Crystal; Space group; Theory; Static dielectric constant
BaYInP4O14; C2/c, No. 15; ML-r2SCAN+U, with HSE06's ε∞; 8.6
C4H9N4Sb; P-1, No. 2; ML-r2SCAN and r2SCAN+rVV10; 4.84
Ba2Mn2OSe2F2; I4/mmm, No. 139; ML-r2SCAN and HSE06; 17.5
Ba2ThHf6O16; R-3, No. 148; ML-r2SCAN meta-GGA; 19.3
Ba2CuTeO6; Fm-3m, No. 225; ML-HSE06 hybrid DFT; 17.7
YAuSnS3; Cmcm, No. 63; ML-r2SCAN meta-GGA; 42.0
RbScTi2O6; R-3, No. 148; ML-PBE0; 16.4
CdIn2GeN4; Pc, No. 7; ML-r2SCANh; 11.7
praseodymium stannate pyrochlore; -; ML-r2SCANh; 15.7
Be14BaZnO16; P4/mmm; ML-r2SCAN meta-GGA; 9.4
Tl3Y3PaS8; P2/c, No. 13; ML-r2SCANh; 17.4
Ti3GeAs2O13; P31c; ML-r2SCANh; 14.3
Sr5CaZn3P6; Cmc21; ML-r2SCAN and r2SCAN+rVV10; 16.0
Li2HgSiTe4; I-4, No. 82; ML-r2SCANh; 10.2
ZnTeSe2; I-43m, No. 217; ML-r2SCAN meta-GGA; 13.2
B24Ta2O41; P222, No. 16; ML-r2SCAN meta-GGA; 4.30
AuClO2·3H2O; P-1, No. 2; ML-r2SCAN and r2SCAN+rVV10; 5.09
germanium carbide; P3m1, No. 156; ML-r2SCAN meta-GGA; 10.6
silver(II) hexafluoroantimonate; P-1, No. 2; ML-r2SCAN+rVV10 and HSE06; 4.77
Ag2ScRuO5; Pnma, No. 62; ML-r2SCAN meta-GGA; 29.1
RaTb2CaO5; Pnma, No. 62; ML-r2SCAN meta-GGA; 21.2
Al32PN31; P-43m; ML-r2SCAN meta-GGA; 8.4
Cs2CuP2AuO7; P-1, No. 2; ML-r2SCAN, with HSE06's ε∞; 5.76
lanthanum arsenate; I41/amd, No. 141; ML-HSE06 hybrid DFT; 10.3
BiSbF8; P21/m, No. 11; ML-r2SCAN and r2SCAN+rVV10; 10.2
Na3Ca2SbO6; Fddd, No. 70; ML-PBE0; 10.0
Cs2SnAs2; Ibam, No. 72; ML-r2SCANh; 10.4
Ba3Sr3La2Hf2Al2O16; C2, No. 5; ML-r2SCAN meta-GGA; 26.8
CsSr2AsSe8S4; P-4; ML-r2SCAN+rVV10 and HSE06; 9.7
BeSn2O5; P42/mnm, No. 136; ML-r2SCAN meta-GGA; 10.8
Sr16AcBi8Sc7O48; P-1, No. 2; ML-r2SCANh; 23.4
Np2H13C22Br9O4; P3, No. 143; ML-r2SCAN and r2SCAN+rVV10; 5.27